C11H8Br3O7Re (P-1) by ML-r2SCAN => static relative permittivity 4.50